Predictions of a model fitted to DFT (not first-principles results)

When the Ir$_{3}$Sb–amorphous ZrO$_{2}$ interface is calculated with ML-r2SCAN (remark: a learned potential made the glass; this method failed a lab check), the effective work function is 4.7 eV.
We ran ML-r2SCAN on the largely disordered Y–amorphous Al$_{2}$O$_{3}$ interface, with 2 O/nm² at the interface (remark: a learned potential made the glass; this method failed a lab check) and found that its effective work function is 3.3 eV.
We ran ML-r2SCAN on the AlSr–amorphous Al$_{2}$O$_{3}$ interface, with 4.5 O/nm² at the interface (remark: a learned potential made the glass; this method failed a lab check) and found that its effective work function is 3.2 eV.
When the crystalline NbTaN$_{2}$–amorphous ZrO$_{2}$ interface is calculated with ML-r2SCAN (remark: a learned potential made the glass; this method failed a lab check), the effective work function is 3.9 eV.
When Pt3Os on amorphous HfSiO4 with 2 O/nm² between them is calculated with ML-r2SCAN (remark: a learned potential made the glass; this method failed a lab check), the effective work function is 5.6 eV.
When the Ca$_{3}$Tc–amorphous HfO$_{2}$ interface is calculated with ML-r2SCAN (remark: a learned potential made the glass; this method failed a lab check), the effective work function is 3.3 eV.
We ran ML-r2SCAN on the crystalline WPtN$_{2}$–amorphous Al$_{2}$O$_{3}$ interface (remark: a learned potential made the glass; this method failed a lab check) and found that its effective work function is 5.0 eV.
We ran ML-r2SCAN on Sc3Ti on amorphous HfSiO4 (remark: a learned potential made the glass; this method failed a lab check) and found that its effective work function is 3.7 eV.